Surrogate-model predictions

| Compound | Symmetry | System | Theory | Result |
|---|---|---|---|---|
| GeO2 | P42/mnm | Pd in interstitial configuration, q = 0, rutile | surrogate r2SCAN | rate-limiting migration barrier 0.37 eV |
| SiC | P63mc | P interstitial in the +1 charge state, 4H | ML-r2SCAN | migration energy 1.76 eV |
| monoclinic ZrO2 | - | Ba(Zr) diffusing via V(Zr) in the -6 charge state | estimated HSE06 | kinetic barrier to long-range diffusion 2.93 eV |